Values estimated by a neural network for known or invented materials (not calculations):

- CaZr13Sc3Ni3 (P2/m): ML-r2SCAN interband contribution to ε2 at 5 eV 7.23
- Ti3VGa4 (Imm2): ML-r2SCAN interband contribution to ε2 at 5 eV 12.1
- NiCr2Al4 (Cmmm): ML-r2SCAN interband contribution to ε2 at 5 eV 10.3
- Sc2Pt4Pd2B (I4/mmm): ML-r2SCAN interband contribution to ε2 at 5 eV 8.6
- SrPd5Sn3 (Cmcm): ML-r2SCAN interband contribution to ε2 at 5 eV 5.37
- Ti8AlZnCu8 (I4/m): ML-r2SCAN interband contribution to ε2 at 5 eV 8.6
- Pt3Zn (P63/mmc): ML-r2SCAN interband contribution to ε2 at 5 eV 5.56
- Ni6CoRu (R-3m): ML-r2SCAN interband contribution to ε2 at 5 eV 5.15
- MgP5 (P6/mmm): ML-r2SCAN interband contribution to ε2 at 5 eV 14.4
- Mg8Zn8SiAsPd4 (Immm): ML-r2SCAN interband contribution to ε2 at 5 eV 4.42
- Sr3Al2Ge3 (Cmcm): ML-r2SCAN interband contribution to ε2 at 5 eV 6.28
- Ru3Zn (Pm-3m): ML-r2SCAN interband contribution to ε2 at 5 eV 6.36
- Rh3ZnB (Pm-3m): ML-r2SCAN interband contribution to ε2 at 5 eV 6.88
- Mg6Zn3Ga3Ag (R-3m): ML-r2SCAN interband contribution to ε2 at 5 eV 1.80
- Sr3PdAu8 (R3m): ML-r2SCAN interband contribution to ε2 at 5 eV 4.74
- Ca8Ge9As3Ir4 (Cmc21): ML-r2SCAN interband contribution to ε2 at 5 eV 7.88